Surrogate-model predictions

According to surrogate r2SCAN+rVV10, Na(110)/MoO₂(010) (remark: this method has passed no lab check, and failed one on pairs that react) has a separation work of 1.6 J/m^2.
According to surrogate r2SCAN+rVV10, LaRh₂(100) [Fd3̄m] on a Fe(110) [Im3̄m] substrate has an ideal work of separation (W_sep) of 3.44 J/m^2.
According to surrogate r2SCAN+rVV10, LaSb(100) [Fm3̄m] on an ErAuSn(110) [F4̄3m] substrate (remark: this method failed a lab check: work of separation) has an ideal work of separation (W_sep) of 1.55 J/m^2.
At the surrogate r2SCAN+rVV10 level, CuAl₂(101) [I4/mcm] on a CaZnF₄(101) [I4₁/a] substrate (remark: this method failed a lab check: work of separation) shows an ideal work of separation (W_sep) of 1.41 J/m^2.
According to surrogate r2SCAN+rVV10, YbSi₂(112̄1) [P6/mmm] on an Ag₂SiO₃(001) [P2₁2₁2₁] substrate (remark: this method failed a lab check: work of separation) has an ideal work of separation (W_sep) of 2.55 J/m^2.
At the surrogate r2SCAN+rVV10 level, CaO(100) [Fm3̄m] on a Bi₂MgO₆(110) [P4₂/mnm] substrate shows an ideal work of separation (W_sep) of 1.26 J/m^2.
According to surrogate r2SCAN+rVV10, MgSe₂(100) [Pa3̄] on a ZnS(110) [F4̄3m] substrate has an ideal work of separation (W_sep) of 0.39 J/m^2.
At the surrogate r2SCAN+rVV10 level, P63/m Sr3GaN3(0001) on P-3m1 MgCl2(0001) shows an ideal work of separation (W_sep) of 0.29 J/m^2.
At the surrogate r2SCAN+rVV10 level, BaTiF₆(011̄2) [R3̄m] on a ZnP₂(001) [P4₃2₁2] substrate shows an ideal work of separation (W_sep) of 0.46 J/m^2.
At the surrogate r2SCAN+rVV10 level, SrHBr(001) [P4/nmm] on an InSe(0001) [R3m] substrate shows an ideal work of separation (W_sep) of 0.17 J/m^2.
According to surrogate r2SCAN+rVV10, BP(100) [F4̄3m] on a Ba₅Sb₄(100) [Cmce] substrate has an ideal work of separation (W_sep) of 1.57 J/m^2.
At the surrogate r2SCAN+rVV10 level, LaZn₅(0001) [P6/mmm] on a Ca₄As₂O(001) [I4/mmm] substrate (remark: this method failed a lab check: work of separation) shows an ideal work of separation (W_sep) of 1.25 J/m^2.
At the surrogate r2SCAN+rVV10 level, Na₃OCl(100) [Pm3̄m] on a TaON(111̄) [P2₁/c] substrate shows an ideal work of separation (W_sep) of 1.6 J/m^2.
At the surrogate r2SCAN+rVV10 level, InSe(0001) [P6₃/mmc] on a NiO(100) [Fm3̄m] substrate shows an ideal work of separation (W_sep) of 0.56 J/m^2.
At the surrogate r2SCAN+rVV10 level, ScRh₃(100) [Pm3̄m] on a BaWO₄(001) [I4₁/a] substrate (remark: this method failed a lab check: work of separation) shows an ideal work of separation (W_sep) of 1.45 J/m^2.
According to surrogate r2SCAN+rVV10, Ir(111)/SnO(001) (remark: this method failed a lab check: a work of adhesion's change between two substrates) has a separation work of 1.91 J/m^2.
According to surrogate r2SCAN+rVV10, KLaTe₂(0001) [R3̄m] on a Cs₂Se₃(110) [Cmc2₁] substrate has an ideal work of separation (W_sep) of 0.4 J/m^2.
According to surrogate r2SCAN+rVV10, NiSi₂(111) [Fm3̄m] on a ZnSnF₆(011̄2) [R3̄] substrate (remark: this method failed a lab check: work of separation) has an ideal work of separation (W_sep) of 0.42 J/m^2.
According to surrogate r2SCAN+rVV10, NdCd(110) [Pm3̄m] on a Ba₃SnO(110) [Pm3̄m] substrate has an ideal work of separation (W_sep) of 1.06 J/m^2.
At the surrogate r2SCAN+rVV10 level, PrMg(100) [Pm3̄m] on a MgB₉N(0001) [R3̄m] substrate (remark: this method failed a lab check: work of separation) shows an ideal work of separation (W_sep) of 2.45 J/m^2.
According to surrogate r2SCAN+rVV10, C2/m NbAs2(20-1) on R-3m RbHoSe2(11-20) (remark: this method failed a lab check: work of separation) has an ideal work of separation (W_sep) of 0.77 J/m^2.
According to surrogate r2SCAN+rVV10, PdGe(011) [Pnma] on a TaVO₅(100) [Pnma] substrate (remark: this method failed a lab check: work of separation) has an ideal work of separation (W_sep) of 0.58 J/m^2.
According to surrogate r2SCAN+rVV10, Pt₂B(0001) [P6₃/mmc] on a ThRh₃(111) [Pm3̄m] substrate has an ideal work of separation (W_sep) of 3.86 J/m^2.
At the surrogate r2SCAN+rVV10 level, BaGeF₆(112̄0) [R3̄m] on an OsAl₂(001) [I4/mmm] substrate shows an ideal work of separation (W_sep) of 0.63 J/m^2.
According to surrogate r2SCAN+rVV10, LiZnP(110) [F4̄3m] on a CuInSe₂(110) [I4̄2d] substrate has an ideal work of separation (W_sep) of 1.27 J/m^2.
At the surrogate r2SCAN+rVV10 level, CuAl(101̄) [C2/m] on a Sc₂C(011̄1) [P3̄m1] substrate shows an ideal work of separation (W_sep) of 2.52 J/m^2.
At the surrogate r2SCAN+rVV10 level, Fm-3m Cu(100) on R-3m NaRhO2(10-14) (remark: this method failed a lab check: work of separation) shows an ideal work of separation (W_sep) of 1.7 J/m^2.
According to surrogate r2SCAN+rVV10, Ti₂InN(0001) [P6₃/mmc] on an In(110) [I4/mmm] substrate has an ideal work of separation (W_sep) of 3.06 J/m^2.
At the surrogate r2SCAN+rVV10 level, Cu₃Au(110) [Pm3̄m] on a Ni(110) [Fm3̄m] substrate shows an ideal work of separation (W_sep) of 3.55 J/m^2.
At the surrogate r2SCAN+rVV10 level, Ga(100) [Cmce] on a SmRh(110) [Pm3̄m] substrate shows an ideal work of separation (W_sep) of 2.4 J/m^2.
At the surrogate r2SCAN+rVV10 level, Fm-3m Al(110) on Pnma YCuS2(001) (remark: this method failed a lab check: work of separation) shows an ideal work of separation (W_sep) of 0.74 J/m^2.
At the surrogate r2SCAN+rVV10 level, PtTe(0001) [R3̄m] on a Nb₃Pt(110) [Pm3̄n] substrate shows an ideal work of separation (W_sep) of 2.33 J/m^2.